Machine-learning estimates, not calculations

Crystal, Space group, System, Theory, Remark, Result
alpha-Al2O3, No. 167, complex formed by vanadium at an interstitial site and C replacing Al, ML-predicted HSE, shallow levels aren't counted, (1+/0) level relative to the valence band maximum 4.33 eV
monoclinic ZrO2, P21/c, Fe_i interstitial beside calcium at a zirconium site, ML-HSE06, shallow levels aren't counted, transition level for -1/-2 relative to the VBM 4.2 eV
wurtzite GaN, -, 1NN complex of a single O interstitial with an extra Ga atom between lattice sites, ML-predicted HSE06, -, binding energy for all-neutral constituents 2.78 eV
monoclinic HfO2, -, sulfur replacing an oxygen atom beside molybdenum at a hafnium site, ML-predicted HSE06, shallow levels aren't counted, +1/0 level relative to the VBM 3.08 eV